Estimates, from a fitted model

ML-estimated fundamental band gap [electron volts]:
Al0.2In0.8N is 1.63
Bi2TeBr2O11 is 3.36
Si0.99Ge0.01 is 1.11
NaScI4O12 is 4.41
Cs4SrI6 is 5.37
K3In0.95Ga0.05P2 is 1.33
CsCd4In0.5Ga4.5S12 is 3.02
Al3In3EuP6Sb is 1.12
Hg5Cl0.08I1.92O4 is 2.12
CuCs2BrCl3 is 1.94
GeTe3Mo is 0.40
NbCsC7Se2 is 1.96
GdAl3Se6 is 2.44
ordered Mg0.25Hg0.75S is 1.51
Ni0.83Fe0.17O is 3.63
Ga5Cd4KTe12 is 1.58